Estimates, from a fitted model

For each compound: ML-estimated rigidity [GPa]; ML-estimated heat conductivity [W/(m K)]; ML-estimated melting temperature [kelvin]; ML-estimated volume per atom [Å³ per atom]; ML-estimated Debye temperature θ_D [kelvin]
BaH4WSO9: 16 1.36 793 11.97 270
Pr0.6Ca0.4MnO3: 80 5.3 1967 11.32 500
Fe0.971Rh0.029: 77 56 1696 11.97 452
Fe2.08Cr0.9O4: 58 6.7 1844 10.63 515
Zr3Si2Ge: 90 23.9 2412 17.82 483
Co2.64Al0.36O4 (No. 227): 80 9.2 1873 9.24 571
Ba2La6Ge2S15: 29 0.87 1698 24.7 277
TbGe3Br9: 7.9 0.54 552 31.3 140
CsRb3SnI6: 5.1 0.283 746 47.5 101
ReMn2: 110 8.2 1873 12.59 399
NdCo6Ge6: 90 17.2 1440 14.00 457
Mg2Sn0.1Ge0.9: 45 4.35 1315 22.1 465
Ga0.99Ti0.01HO2: 74 5.4 1275 8.37 608
Nb0.916B1.9N0.1: 220 76 3144 8.88 847
MnRh3: 120 47.8 1962 13.72 428
PrPt3: 64 20.4 2093 17.73 242
Mn0.588Fe2.357Co0.04O4: 58 6.8 1687 10.59 513
Ba0.92Ni4Sb9.7Sn2.3: 42 11.9 1096 23.6 252
BaNiGe3: 44 27.3 1247 20.3 313
BaPd: 15 1.37 1215 30.4 159
Bi1.1Sb0.9Te3: 19 1.23 860 32.8 163
BeMoCl6: 9 2.13 580 23.6 203
MgAlFeO4 (No. 74): 90 8.5 1925 10.01 722
Mg0.99Fe0.01O2H2: 37 14.7 1011 8.15 580